ML estimates (not first-principles results).

At the ML-r2SCAN+rVV10 level, C7H9Br3O2 (space group P-1) shows an energy difference between the first and second conduction bands of 0.05 eV.
According to ML-r2SCAN+rVV10, YTbLi2Te4 (space group P2/m) has an effective mass of electrons along the crystallographic c axis of 0.53 m_0.
At the ML-r2SCAN level, Cr8Mn3NiSe16 (space group R3m) shows a d ln μ/d ln V of the magnetic moment μ of 0.41.
At the ML-r2SCAN level, Sn2ZrPd3 (space group P-4m2) shows a speed of longitudinal sound waves of 4.30 km s⁻¹.
At the ML-r2SCAN+rVV10 with HSE06 band edges level, I4/mcm Zr2Si(211) on I-42m Cu2HgSiTe4(001) (remark: this method failed a lab check) shows an EF − Ev at the interface of 0.25 eV.
At the ML-r2SCAN level, Ni7InGe2 (space group I4/mmm) shows an imaginary part of the interband dielectric function at 3 eV of 9.2.
At the ML-r2SCAN level, ZnCa3Sr (space group Cm) shows a density ρ of 2.33 g/cc.
According to ML-r2SCAN, Zr2TcTl (space group P4/mmm) has a Fermi-surface rms average of vF of 4.81 ×10⁵ m/s.
At the ML-r2SCAN level, Ga3Rh4Sr2Ge (space group P-4m2) shows a solar absorptance αs (opaque) of 37.6 %.
At the ML-r2SCAN+rVV10 with HSE06 band edges level, La on As's site in As2OS2 (space group P-1) (remark: further charges may be stable) shows a transition level ε(+1/0) measured down from the CBM of 1.81 eV.
At the ML-r2SCAN+rVV10 level, Cs5H2F3 (space group C2/m) shows a m*_DOS,h of 6.3 m_0.
At the ML-r2SCAN level, monazite-type yttrium(III) phosphate shows an average ħω_LO of 61.1 meV.
According to ML-r2SCAN+rVV10 with HSE06 band edges, trigonal Te(10-10) contacted by hexagonal BaAg5(0001) (remark: this method failed a lab check) has an EF − Ev at the interface of 0.17 eV.
According to ML-r2SCAN+rVV10, the face-centered cubic Ag(100)/cubic AgCl(100) interface, fit 4 has a minimum distance across the interface d_min of 2.75 Å.
At the ML-r2SCAN+U level, SeV(PO4)2 (space group P1) shows an elastic stiffness constant C44 of 37.7 GPa.
At the ML-r2SCAN level, In3GaP4 (space group P-43m) shows a vibrational free energy F_vib at T = 298 K of -9 meV atom⁻¹.
At the ML-r2SCAN level, Ge3As4 (space group P1) shows a frequency of the highest longitudinal optical (LO) mode at the Γ point of 287 cm^-1.
At the ML-r2SCAN level, Cu2H3F (space group Cmcm) shows a m*_DOS,h of 2.44 m_0.
According to ML-r2SCAN, Al3Co2 (space group I4/mmm) has a universal anisotropy index A^U of 0.65.
According to ML-r2SCAN, NbCs3F8 (space group I-42m) has a SOC-corrected formation energy of -3.33 eV per atom.
At the ML-r2SCAN level, KNb3S8 (space group Cmcm) shows an optical refractive index of 2.86.
According to ML-r2SCAN shifted to the HSE06 gap, RbReO4NBr (space group P212121) has a birefringence Δn at 589 nm of 0.090.
At the ML-r2SCAN level, a neutral P-site vacancy in sodium monophosphide (space group P212121) (P-rich conditions) shows a change in total magnetic moment of 1.02 Bohr magnetons.
At the ML-r2SCAN level, NiAg4Y5 (space group C2) shows a light transmittance τv of a 10 nm layer of 44.3 %.
According to ML-r2SCAN, Hf5Sc3 (space group Pmm2) has a solar absorptance αs (opaque) of 44.0 %.
According to ML-r2SCAN, against HSE06's band edges, interstitial H in Be4Po3Se (space group Pmn21) has an ionisation energy of the defect's deepest level with respect to the closer band edge of 0.421 eV.
According to ML-r2SCAN+U+rVV10, BiNd3O6 (space group Ia-3) has an elastic modulus (E) of 122 GPa.
At the ML-r2SCAN+rVV10 with HSE06 band edges level, interstitial Se in Mg2TeSe (space group Cm) (in the growth that favours it most) (remark: further charges may be stable) shows a defect formation energy of the +2 charge state for EF at the valence band edge of 1.53 eV.
According to ML-r2SCAN+rVV10, C8H6GeCl2N4 (space group Cmcm) has an effective mass of electrons along the crystallographic c axis of 1.99 m_0.
At the ML-r2SCAN level, InSn2La3 (space group P4/mmm) shows a light transmittance τv of a 10 nm layer of 26.2 %.
According to ML-r2SCAN+rVV10, PuRb2Br6 (space group Fm-3m) has a splitting between the top valence band and the next same-spin band of 0.011 eV.
According to ML-r2SCAN, AlMn3LaSb4 (space group P4/mmm) has a magnetisation μ0M of 0.004 T.